Predictions of a model fitted to DFT for possibly hypothetical materials (not first-principles results)

With ML-r²SCAN+U, we obtain for cesium aluminum molybdate (CsAlMo2O8) in Pm a hole mass of 6.2 m₀.
Calculations on Rb12AsP7S21 in Cc with ML-HSE06 hybrid DFT yield an electronic part of the relative permittivity (ε_el) of 3.47.
Calculations on Al2TiCl8 in P4/ncc with ML-r²SCAN+U+rVV10 yield a CBM effective mass of 32 m₀.
Calculations on a Li atom occupying a Mg lattice site in Mg2ZnS3 in Cc (in the growth that favours it most) with ML-r²SCAN with HSE06 band edges (remark: further charges may be stable) yield an energy of defect formation with the Fermi level at the gap centre of 0.08 eV.
Calculations on F on O's site in ZnAu2O4 in I41/a with ML-r²SCAN with HSE06 band edges (remark: further charges may be stable) yield an E(0/+) - E_VBM of 1.92 eV.
Calculations on Y2Cu5Ag3Sb6S16 in P2_1 with ML-r2SCAN meta-GGA yield a hole mass of 1.73 m₀.
Calculations on Ca2ZnSn2 in C2/m with ML-r2SCAN meta-GGA yield an estimated bandgap of 0.00 eV.
Calculations on Cs4CdBr6 in P2_1/c with ML-r²SCAN and r²SCAN+rVV10 yield an electronic part of the relative permittivity (ε_el) of 2.85.
With ML-r²SCAN+rVV10, we obtain for the Pm-3m TlCl(110)/Fm-3m NaF(100) interface (remark: this method failed a lab check) a work of separation (WoS) of 0.31 J m⁻².
With ML-HSE06 + spin-orbit coupling, we obtain for the GaAs–GaP heterointerface, coherently strained to (001)-oriented In0.5625Ga0.4375As (remark: this method failed a lab check) a conduction band lineup (GaP measured from GaAs) of 0.11 eV.
With ML-r²SCAN+rVV10, we obtain for CaAg2SnSe4 in I222 a hole mass of 0.35 m₀.
Calculations on CaAl2SnO6 in R-3 with ML-r2SCAN meta-GGA yield an incompressibility of 138 GPa.
Calculations on Mn2RhSn in F-43m with ML-r2SCAN meta-GGA yield a plasma frequency ω_p of 4.16 eV.
With ML-r2SCAN meta-GGA, we obtain for amorphous SiO2/HfO2 with an oxide layer of 75% Lu and 25% Ce (remark: a learned potential made the glass; this method failed a lab check; the HfO2 is largely crystalline) a threshold voltage shift ΔV_th of -0.321 V.
Calculations on a film of Sr(111) on YOF(0001) (rhombohedral oxyfluoride type) with ML-r²SCAN+rVV10 (remark: this method failed a lab check) yield an interfacial cleavage energy of 0.42 J m⁻².
Calculations on amorphous Si77Y18Ca5 oxynitride with 50% N with ML-r²SCAN+rVV10 (remark: a learned potential made the glass) yield a formation energy of -2.15 eV atom⁻¹.